Rough figures, taken from calculations and perturbed at random.

The approximate r2SCAN+rVV10 with HSE06 band edges result for the VBM of the film relative to the substrate of InF3(10-14) (R-3c) deposited on ZnTe(110) (F-43m) is -5.74 eV.
Next is Pnma GeSe(100) on Pnnm Bi2O2S(021), where approximate r2SCAN+rVV10 with HSE06 band edges puts the VBM of the film relative to the substrate at about 1.51 eV.
Method: approximate r2SCAN+rVV10 with HSE06 band edges; property: VBM of the film relative to the substrate; structure: Rb2PbCl6(111) (Fm-3m) deposited on Mg2Si(111) (Fm-3m); value: -1.87 eV.
System: HgCdTe2(001) (P-4m2) [zincblende (100)] deposited on MgTa2O6(100) (P42/mnm); functional: approximate r2SCAN+rVV10 with HSE06 band edges; VBM of the film relative to the substrate: about 3.4 eV.
The approximate r2SCAN+rVV10 with HSE06 band edges functional places the VBM of the film relative to the substrate for MgGeP2(001) (I-42d) deposited on SrO2(001) (I4/mmm) at about 2.14 eV.
For P63mc CdBr2(0001) [4H polytype] on P-3m1 HfS2(0001), the VBM of the film relative to the substrate at the approximate r2SCAN+rVV10 with HSE06 band edges level of theory is -1.3 eV.
The table lists the approximate r2SCAN+rVV10 with HSE06 band edges VBM of the film relative to the substrate for MgF2(110) (P42/mnm) deposited on Zn2SnO4(001) (Imma) [spinel (100)] as about -3.7 eV.
